Estimates, from a fitted model

Columns: ML-estimated band-gap energy [eV]; ML-estimated formation enthalpy [eV/at.]; ML-estimated bulk modulus [GPa]
K2Zn0.03Pt0.97Br6 is 1.82, -1.2, 15.0
RbLi2Cl3O9 is 7.91, -0.8, 21.4
Na2Sb2SiS6 is 2.26, -0.77, 23.3
RbCd4Ga5Te12 is 1.60, -0.52, 25.2
Sb0.1Ga0.1Al0.9As0.9 is 1.91, -0.53, 72
RbCd0.95Co0.05CO3F is 4.68, -1.9, 62
Na2GeS4 is 2.66, -0.9, 21.9
Cs2HfS3 is 2.82, -1.7, 23.5
Zn2.5Cd0.5P2 is 1.16, -0.32, 71
SrFeBO3F2 is 2.70, -2.9, 88
Cs3PrZnCl8 is 6.18, -2.3, 19.5
AgSb(PSe3)2 is 1.67, -0.19, 28.9
In0.7K0.3Te is 1.31, -0.61, 18.6
Fe1.48Ga0.52S3 is 0.66, -0.64, 66
Sr3Gd2(PS4)4 is 3.26, -1.4, 39.1
LiRuO2 is 0.31, -1.5, 138